Output of a DFT surrogate (not calculations):

In₄Na₃Se₃Sn₂Te₈ in C2/m | ML-r²SCAN+rVV10 | bulk modulus B0: 27.3 GPa